# Estimates from a network trained on simulations for materials that may not exist

Crystal	Space group	Theory	Reflectance at the dip [%]
ScPt9Sn2	P4/mmm, No. 123	ML-DFT (r2SCAN)	56.0
Y8PtGe3Te4	P2/c, No. 13	ML-r²SCAN+rVV10	32.2
Sc3SeRh2	P4/mmm	ML-DFT (r2SCAN)	29.4
Sr2LaInN	P4/mmm, No. 123	ML-r²SCAN+rVV10	32.3
SrNiGa4	Pmma, No. 51	ML-DFT (r2SCAN)	56.8
LiSmCu9Ag12Ge2	P4/nmm, No. 129	ML-DFT (r2SCAN)	52.5
Ca3Au7Si4	C2/m, No. 12	ML-DFT (r2SCAN)	50.4
Y3Se4	Cmmm, No. 65	ML-r²SCAN+rVV10	6.4
Ca4Rh3	Cmmm, No. 65	ML-DFT (r2SCAN)	41.1
MnAlFeSiIr2	I-4m2	ML-DFT (r2SCAN)	45.3
Zn9Ga6CuRh3Au6	P6/mmm, No. 191	ML-DFT (r2SCAN)	54.6
Al10Sn6Pd4Rh9Au2	P-3m1, No. 164	ML-DFT (r2SCAN)	38.7